In place of calculations or measurements, all entries below give a machine-learned model's estimate of what the named method would yield. Some random noise has been added.

Going by ML-estimated HSE, the neutral-interstitial binding energy for a single sodium interstitial attached to the S2V cluster in α-germanium should be 2.4 eV.
The binding energy (positive = bound) for neutral pair from neutral constituents obtained with ML-estimated HSE for a substitutional Li impurity at the Ge site adjacent to Ru at an interstitial site in zinc-blende Si0.5Ge0.5 (F-43m, alloy with ordered site occupancy) is 2.48 eV.
For the pairing energy for neutral defects (energy released on pairing) of a defect pair of substitutional Ga and substitutional Pt in diamond-cubic Ge, ML-estimated HSE yields 0.1 eV.
Note on B on Ge's site next to Sn on Ge's site in zinc-blende SiGe (F-43m, an ordered alloy): pairing energy for neutral pair from neutral constituents (isolated defects minus complex) with ML-estimated HSE is about -0.03 eV.
According to ML-estimated HSE, the total binding energy for the As2SeV complex in diamond cubic Si (Fd-3m) (remark: all defects neutral) equals about 5.8 eV.
At the ML-estimated HSE level, the binding energy of the added interstitial for the complex formed when one ruthenium atom in an interstitial position joins a dopant-vacancy complex of composition C2V in Ge (remark: all defects neutral) is 4.1 eV.
The entry for a vacancy of Ge next to interstitial Pd in zinc-blende SiGe (F-43m, an ordered alloy) records the ML-estimated HSE binding energy of the complex for neutral defects (energy released on pairing) as 3.0 eV.
The ML-estimated HSE functional places the association energy for neutral pair from neutral constituents (positive if bound) for substitutional vanadium on the Si site adjacent to substitutional Cu on the Ge site in zinc-blende Si0.5Ge0.5 (ordered alloy structure) at about 1.6 eV.
The interstitial trapping energy (energy before capture minus energy after, neutral charge states throughout) obtained with ML-estimated HSE for chlorine at an interstitial site bound to the Bi2V cluster in diamond cubic Si (Fd-3m, No. 227) is 3.1 eV.
For a nearest-neighbor Ag_Ge–Br_Si pair in zincblende SiGe (an ordered alloy), the pairing energy (isolated defects minus complex) for neutral pair from neutral constituents at the ML-estimated HSE level of theory is 2.60 eV.
For the Ag_{Si}–Mn_{i} pair in diamond cubic Si, the ML-estimated HSE binding energy of the complex for neutral defects (positive if bound) is 2.24 eV.
Density functional theory with ML-estimated HSE puts the interstitial trapping energy for diamond-cubic Ge (Fd-3m) containing an interstitial molybdenum atom attached to a complex of one vacancy and two P on adjoining lattice sites (remark: all defects neutral) at about 3.63 eV.
Density functional theory with ML-estimated HSE puts the pair binding energy (positive if bound) for neutral defects for the complex formed by a sulfur interstitial and substitutional zirconium (S_i–Zr_Ge) in diamond-cubic germanium at 1.8 eV.
